Estimated by a model fitted to DFT

* monoclinic HfZrO4 (HZO) [Pc], K interstitial defect paired with an In dopant on a Hf site, atomically ordered alloy: estimated hybrid DFT (HSE06) association energy for neutral pair from neutral constituents (isolated defects minus complex) 5.16 eV
* cubic SiC (silicon carbide) [F-43m], vacancy-mediated Sn diffusion on the Si sublattice, 3C, -2 charge state: ML-estimated DFT (r2SCAN) migration barrier 3.7 eV
* monoclinic hafnia, Na interstitial defect paired with a Si dopant on a Hf site: ML-estimated hybrid DFT (HSE06) association energy for (Si_{Hf}-Na_{i})^+1 from Si_{Hf}^0 + Na_{i}^+1 (isolated defects minus complex) 0.88 eV
* Cu2O [Pn-3m], P on Cu's site next to interstitial Na: ML-estimated hybrid DFT (HSE06) association energy for neutral pair from neutral constituents (isolated defects minus complex) 0.27 eV
* rutile SnO2 [P42/mnm], C on O's site next to Hf on Sn's site: estimated hybrid DFT (HSE06) association energy for (C_{O}-Hf_{Sn})^-1 from C_{O}^-1 + Hf_{Sn}^0 (isolated defects minus complex) -0.43 eV
* baddeleyite (zirconium dioxide), Na interstitial defect paired with a Ga dopant on a Zr site: ML-hybrid DFT (HSE06) (remark: shallow levels aren't counted) (−2/0) CTL below the CBM 0.05 eV
* diamond-cubic Ge [Fd-3m], Zn on Ge's site next to interstitial N: surrogate hybrid DFT (HSE06) association energy for Fermi level in the middle of the gap (isolated defects minus complex) 0.98 eV
* alpha-quartz silica [P3_221], Li dopant on a Si site paired with a C dopant on a Si site: surrogate hybrid DFT (HSE06) association energy for Fermi level at the valence band maximum (isolated defects minus complex) 1.22 eV
* β-Ga2O3 [C2/m], C on O's site next to Sc on Ga's site: ML-hybrid DFT (HSE06) association energy for (C_{O}-Sc_{Ga})^+1 from C_{O}^+1 + Sc_{Ga}^0 (isolated defects minus complex) -0.01 eV
* hexagonal La2O3 [P-3m1], P on O's site next to interstitial H: ML-predicted hybrid DFT (HSE06) (remark: shallow levels aren't counted) (−2/0) CTL above the VBM 3.87 eV
* orthorhombic Si2N2O (disilicon dinitride oxide) [Cmc2_1], migration of the As interstitial, orthorhombic, +3 charge state: ML-estimated DFT (r2SCAN) migration barrier 0.94 eV
* 2H-tungsten diselenide, Mo dopant on a W site paired with a C dopant on a W site: ML-predicted hybrid DFT (HSE06) (remark: shallow levels aren't counted) (−2/−1) CTL above the VBM 1.08 eV
* wurtzite gallium nitride [P6_3mc], Cr interstitial defect paired with a P dopant on a N site: surrogate hybrid DFT (HSE06) association energy for (P_{N}-Cr_{i})^+2 from P_{N}^0 + Cr_{i}^+2 (isolated defects minus complex) 0.41 eV
* cubic diamond (carbon), Cr interstitial defect paired with a Cl interstitial defect: ML-predicted hybrid DFT (HSE06) association energy for (Cl_{i}-Cr_{i})^+2 from Cl_{i}^+1 + Cr_{i}^+1 (isolated defects minus complex) 0.96 eV
* hexagonal AlN (aluminum nitride) [P6_3mc], vacancy-mediated As diffusion on the Al sublattice, wurtzite, -1 charge state: ML-DFT (r2SCAN) migration barrier 3.1 eV
* h-boron nitride, F interstitial defect paired with a Si dopant on a B site: surrogate hybrid DFT (HSE06) (remark: shallow levels aren't counted) (−2/0) CTL above the VBM 4.78 eV
* HfSiO4 [I41/amd], K on Hf's site next to interstitial Mn: estimated hybrid DFT (HSE06) association energy for neutral pair from neutral constituents (isolated defects minus complex) 8.07 eV
* wurtzite BeO [P63mc], Re on Be's site next to interstitial Cl: surrogate hybrid DFT (HSE06) (remark: shallow levels aren't counted) (+1/+2) CTL above the VBM 3.64 eV
* molybdenite (molybdenum disulphide) [P6_3/mmc], Nb dopant on a Mo site paired with a La dopant on a Mo site: estimated hybrid DFT (HSE06) (remark: shallow levels aren't counted) (−1/0) CTL above the VBM 0.44 eV
* zinc blende gallium arsenide [F-43m], N interstitial defect paired with a Fe dopant on a Ga site: ML-predicted hybrid DFT (HSE06) (remark: shallow levels aren't counted) (−2/−1) CTL above the VBM 1.21 eV
* rutile TiO2 [P42/mnm], Al on Ti's site next to interstitial Mn: ML-estimated hybrid DFT (HSE06) association energy for (Al_{Ti}-Mn_{i})^+2 from Al_{Ti}^-1 + Mn_{i}^+3 (isolated defects minus complex) 0.53 eV
* fluorite calcium fluoride, O interstitial defect paired with an Y dopant on a Ca site: ML-predicted hybrid DFT (HSE06) (remark: shallow levels aren't counted) (−1/0) CTL above the VBM 4.24 eV
* corundum (aluminum oxide), Na interstitial defect paired with a F dopant on an O site: surrogate hybrid DFT (HSE06) (remark: shallow levels aren't counted) (0/+2) CTL above the VBM 6.62 eV
* zinc blende ZnSe [F-43m], Se vacancy paired with a Te dopant on a Se site: ML-estimated hybrid DFT (HSE06) (remark: shallow levels aren't counted) (0/+2) CTL above the VBM 1.32 eV
* cubic CdTe (cadmium telluride) [F-43m], migration of the Ta interstitial, zinc-blende, +3 charge state: estimated DFT (r2SCAN) migration barrier 1.31 eV
* cubic scandia, Co interstitial defect paired with an As dopant on a Sc site: ML-estimated hybrid DFT (HSE06) (remark: shallow levels aren't counted) (+2/+3) CTL above the VBM 2.24 eV
* beta-silicon nitride [P6_3/m], S dopant on a N site paired with a C dopant on a N site: surrogate hybrid DFT (HSE06) association energy for (C_{N}-S_{N})^-2 from C_{N}^-1 + S_{N}^-1 (isolated defects minus complex) -0.23 eV
* periclase (magnesium oxide), Ti dopant on a Mg site paired with a La dopant on a Mg site: ML-estimated hybrid DFT (HSE06) association energy for neutral pair from neutral constituents (isolated defects minus complex) 0.46 eV
* diamond cubic silicon [Fd-3m], Cu interstitial defect paired with a substitutional Se dopant: ML-hybrid DFT (HSE06) (remark: shallow levels aren't counted) (0/+1) CTL above the VBM 0.89 eV